We used a machine-learned model to estimate what the named method would give for every value below; these are not calculations or measurements. Some random noise has been added.

With exchange and correlation described by ML-predicted HSE06, the pairing energy (isolated neutral defects minus neutral pair, positive if bound) for the O vacancy in rhombohedral LaAlO3 after capturing a single Zn interstitial is 3.4 eV.
The ML-predicted r2SCAN functional places the work of separation (relaxed separated slabs minus the joined interface, per unit area, with the impurity on its preferred side) for the Cr(110)/FeB-type TiB(101) boundary decorated with Cl at a coverage of 0.75 ML (remark: not checked against measurements) at 1.97 J/m2.
With ML-predicted HSE06, the trapping energy (energy released when the neutral cluster binds one more neutral interstitial) for an extra Li atom between lattice sites bound to the dopant-decorated vacancy MgV in Si (Fd-3m) is about 1.4 eV.
Here the pair dissociation energy (energy needed to split the neutral pair into isolated neutral defects) for the In_W substitutional defect paired with a vacancy left by a missing Se atom at nearest-neighbour distance in monolayer WSe2 is given by ML-predicted HSE06 as about 1.3 eV.
For an interface between Cr3Ga and Si(110) containing a single Hf interstitial (remark: an idealized interface), the bulk-to-interface transfer energy (dopant energy at the best interface site minus that in the semiconductor) expected from ML-predicted r2SCAN is -3.87 eV.
If you need the defect binding energy (pair and separate parts all uncharged, positive means bound) for the nearest-neighbour configuration of an interstitial Mo atom and the Cr_i defect in silicon, ML-predicted HSE06 gives about 1.0 eV.
We report the ML-predicted r2SCAN separation energy per unit area (after relaxation, impurity kept on the side that minimizes the energy) for the Os(0001)/tetragonal zirconia-type ZrO2(101) junction incorporating S impurities at 1.1e15 cm⁻² (remark: not checked against measurements) as 0.0 J/m².
In the ML-predicted r2SCAN description of an interstitial C atom at the interface between VN and Si(110) (remark: an idealized interface), the segregation energy per dopant atom is -1.26 eV.
The relaxed separation work for the Be(0001)/aluminium diboride-type YB2(10-11) stack with an amount of B equivalent to 1/4 ML between the layers (remark: this method has passed no lab check, and failed one on pairs that react), according to ML-predicted r2SCAN+rVV10, is 2.2 J/m2.
When the nearest-neighbour pair of Ba occupying one W site and the Hf-on-W substitution in monolayer WS2 is treated with ML-predicted HSE06, the binding energy (neutral pair relative to its separate neutral parts, positive if bound) is 0.5 eV.
